Estimated by a model fitted to DFT

Within ML-estimated HSE06, the N_S-O_i pair in zinc-blende ZnS (remark: shallow levels aren't counted) is found to have an energy of the 0/-1 transition above the valence band top of 0.99 eV.
Within estimated HSE06, the nearest-neighbour configuration of Cr at an interstitial site and Sr on the Si sublattice in β-SiC (remark: shallow levels aren't counted) is found to have a thermodynamic 0/-1 level above the valence band of 2.07 eV.